Machine-learning estimates, not calculations

When Sn on Hf's site next to interstitial N in monoclinic HfO2 (space group P21/c) is calculated with ML-HSE06 hybrid DFT, the E_bind for Sn_Hf⁰ + N_i⁺ → (Sn_Hf-N_i)⁺ (positive if bound) is 0.26 eV.
When a manganese interstitial adjacent to beryllium incorporated on the gallium sublattice (Mn_i–Be_Ga) in alpha-GaN is calculated with ML-HSE06 hybrid DFT, the E_bind for E_F = E_v + E_g/2 (positive if bound) is 2.06 eV.
When W on Zr's site next to interstitial Cr in monoclinic ZrO2 (space group P21/c) is calculated with surrogate HSE06 hybrid DFT, the E_bind for W_Zr⁻ + Cr_i⁻ → (W_Zr-Cr_i)²⁻ (positive if bound) is 0.87 eV.
When a fluorine interstitial adjacent to palladium incorporated on the carbon sublattice (F_i–Pd_C) in 4H-SiC (space group P63mc, #186) is calculated with ML-HSE06 hybrid DFT, the E_bind for Pd_C²⁺ + F_i⁺ → (Pd_C-F_i)³⁺ (positive if bound) is 0.87 eV.
When a hydrogen interstitial adjacent to arsenic incorporated on the nitrogen sublattice (H_i–As_N) in β-Si3N4 (space group P63/m, #176) is calculated with ML-estimated HSE06 hybrid DFT, the E_bind for As_N⁰ + H_i⁻ → (As_N-H_i)⁻ (positive if bound) is 0.48 eV.
We ran ML-HSE06 hybrid DFT on Al on Si's site next to Co on Si's site in diamond cubic Si (space group Fd-3m) and found that its E_bind for Al_Si⁻ + Co_Si⁰ → (Al_Si-Co_Si)⁻ (positive if bound) is 0.27 eV.
We ran ML-estimated HSE06 hybrid DFT on Be on Ga's site next to P on O's site in beta-Ga2O3 (space group C2/m) and found that its E_bind for Be_Ga⁻ + P_O⁵⁺ → (Be_Ga-P_O)⁴⁺ (positive if bound) is 3.37 eV.